{"compound": "Tl2Hg6Te", "space_group": "C2/c", "method": "ML-r²SCAN+rVV10", "B0 [GPa]": 29.8}
{"compound": "AcAl7O8Te2Se2", "space_group": "Amm2", "method": "ML-r²SCAN+rVV10", "B0 [GPa]": 71}
{"compound": "Ba4MgF10", "space_group": "I4/m", "method": "ML-r²SCAN", "B0 [GPa]": 63}
{"compound": "Ba2PdH6", "space_group": "Cmce", "method": "ML-r²SCAN", "B0 [GPa]": 39.6}
{"compound": "ScPd3O6", "space_group": "Cmmm", "method": "ML-r²SCAN", "B0 [GPa]": 201}
{"compound": "Sn3AgPt2Th2Zr", "space_group": "Imm2", "method": "ML-r²SCAN+rVV10", "B0 [GPa]": 117}
{"compound": "Au2ZrB", "space_group": "Fm-3m", "method": "ML-r²SCAN", "B0 [GPa]": 166}
{"compound": "Pd4Li3Te", "space_group": "I4/mmm", "method": "ML-r²SCAN+rVV10", "B0 [GPa]": 97}
{"compound": "chalcopyrite MgSiSb2", "method": "ML-r²SCAN+rVV10", "B0 [GPa]": 49.3}
{"compound": "Ga4VTaMg", "space_group": "I4/mmm", "method": "ML-r²SCAN", "B0 [GPa]": 114}
{"compound": "Pr2Mo4O15", "space_group": "P21/c", "method": "ML-r²SCAN+U", "B0 [GPa]": 46.3}
{"compound": "Cu14Hg12Bi3Te3Pt3", "space_group": "Cmc2_1", "method": "ML-r²SCAN", "B0 [GPa]": 75}
{"compound": "Co4Fe5ZnV2Ta", "space_group": "R-3m", "method": "ML-r²SCAN", "B0 [GPa]": 172}
{"compound": "La2Cu4ZnBi3", "space_group": "P-4m2", "method": "ML-r²SCAN", "B0 [GPa]": 77}
{"compound": "MnGe2Se4", "space_group": "C2/m", "method": "ML-r²SCAN+U+rVV10", "B0 [GPa]": 32.8}
{"compound": "Zr10Ge3Bi3", "space_group": "P-62m", "method": "ML-r²SCAN+rVV10", "B0 [GPa]": 119}
{"compound": "CsK7Sr7BiTe16", "space_group": "P21/c", "method": "ML-r²SCAN+rVV10", "B0 [GPa]": 24.8}
{"compound": "Mn2Ir3SeS", "space_group": "P1", "method": "ML-r²SCAN", "B0 [GPa]": 101}
{"compound": "Sc6CTe2Se3", "space_group": "C2/m", "method": "ML-r²SCAN", "B0 [GPa]": 82}
{"compound": "Li15Mg9Pd11AgSn12", "space_group": "P3m1", "method": "ML-r²SCAN+rVV10", "B0 [GPa]": 77}
{"compound": "CaP3O6", "space_group": "Cmmm", "method": "ML-r²SCAN", "B0 [GPa]": 38.1}
{"compound": "Ir2Mg5Y", "space_group": "Immm", "method": "ML-r²SCAN", "B0 [GPa]": 71}
{"compound": "TbLiO2", "space_group": "Pnma", "method": "ML-r²SCAN", "B0 [GPa]": 116}
{"compound": "Pd5YCa4", "space_group": "P4/mmm", "method": "ML-r²SCAN", "B0 [GPa]": 64}
{"compound": "HfCuO3", "space_group": "P6_3/mmc", "method": "ML-r²SCAN", "B0 [GPa]": 185}
{"compound": "C4O2S4", "space_group": "P2_1/c", "method": "ML-r²SCAN+rVV10", "B0 [GPa]": 11.1}
{"compound": "lithium hafnate", "space_group": "C2/c", "method": "ML-r²SCAN", "B0 [GPa]": 109}
{"compound": "YbCuGa", "space_group": "P63/mmc", "method": "ML-r²SCAN", "B0 [GPa]": 68}
{"compound": "Pd4Ni2FeGa4MnY4", "space_group": "P2/m", "method": "ML-r²SCAN", "B0 [GPa]": 108}
{"compound": "Ge3C2S2", "space_group": "P-4m2", "method": "ML-r²SCAN+D4", "B0 [GPa]": 61}
{"compound": "Er3Zr3Zn24Ru8", "space_group": "P63/mmc", "method": "ML-r²SCAN", "B0 [GPa]": 133}
{"compound": "NiZn7TiK7F27", "space_group": "Pnma", "method": "ML-r²SCAN+U", "B0 [GPa]": 70}